MnAu₁₄Al (P4/mmm), (112)-oriented surface | ML-DFT-r2SCAN | E_ad of N using r²SCAN: 1.1 eV